# Predictions of a model fitted to DFT for known or invented materials

Formula & Functional & Remark & Conduction band offset E_c(In0.625Al0.375P0.5Sb0.5) − E_c(GaSb) [eV] \\
\hline
gallium antimonide/In0.625Al0.375P0.5Sb0.5 (substrate: GaAs0.1875Sb0.8125(001)) & ML-HSE06 with spin–orbit coupling & this method failed a lab check & -0.03 \\